Machine-learning estimates, not calculations

compound; case; theory; migration barrier [eV]
4H-carborundum; diffusion of C-site I via C vacancies, q=+1; surrogate DFT (r2SCAN); 5.38
diamond-cubic elemental silicon; interstitial Cr diffusion, q=+1; surrogate DFT (r2SCAN); 0.76